Surrogate-model predictions for real and hypothetical materials

With ML-r²SCAN, we obtain for BaAl$_{2}$O$_{4}$ (P2$_{1}$, no. 4) a minimum lattice thermal conductivity of 1.2 W/(m K).
With ML-r2SCAN + spin-orbit coupling, we obtain for KRbTl$_{2}$O$_{2}$ (Pmmn, no. 59) a valence spin splitting of 0.0 meV.
With ML-r2SCAN+rVV10, we obtain for Y$_{4}$BiAs$_{3}$ (R$\bar{3}$m, no. 166) an interband ε2 (0.5 eV) of 5.
With ML-r²SCAN, we obtain for Ba$_{2}$Tl$_{2}$Zn$_{4}$Rh$_{3}$Au$_{2}$ (R3m, no. 160) a transverse sound speed of 1.5 km/s.